compound & symmetry & theory & states at the Fermi level [per eV per atom] \\
\hline
InSb$_{3}$Zr$_{5}$ & P6$_{3}$/mcm & ML-r²SCAN & 0.401 \\
Ca$_{2}$GaNb$_{7}$Si & I$\bar{4}$2m & ML-r²SCAN & 0.93 \\
Rh$_{4}$Sc$_{5}$Sr$_{2}$Zn$_{22}$ & C2/c & ML-r²SCAN & 0.495 \\
Sr4Pt3Ge & Pmm2 & ML-r²SCAN & 0.450 \\
CuPd$_{2}$Rh & I4/mmm & ML-r²SCAN & 0.88 \\
Cu$_{3}$F$_{2}$Se & Imm2 & ML-r²SCAN & 0.347 \\
Ag$_{2}$Ce$_{2}$CrCu$_{4}$Te$_{12}$ & Pc & ML-r2SCAN+rVV10 & 0.367 \\
Nb8Zn41 & R-3 & ML-r²SCAN & 0.306 \\
TaZn2Cu3Si2Pd6 & Cmmm & ML-r²SCAN & 0.378 \\
Al$_{8}$Ir$_{2}$V & I4$_{1}$md & ML-r²SCAN & 0.200 \\
GaHo$_{4}$Se$_{3}$ & I4/mmm & ML-r2SCAN+rVV10 & 0.236 \\
Ti2AuSb & R-3m & ML-r²SCAN & 0.499 \\
Al$_{15}$Co$_{2}$Fe$_{14}$Rh$_{3}$Sn$_{3}$ & Amm2 & ML-r²SCAN & 0.389 \\
AgAu$_{4}$Cd$_{3}$Sr$_{2}$ & P$\bar{4}$m2 & ML-r²SCAN & 0.389 \\
In$_{26}$Pt$_{3}$RuSr$_{6}$Y$_{3}$ & P$\bar{4}$m2 & ML-r²SCAN & 0.398 \\
LaPtSi3 & I4mm & ML-r²SCAN & 0.250 \\